ML-DFT-r2SCAN gives InLa6Zn in I4/mmm a shear modulus of 19.2 GPa.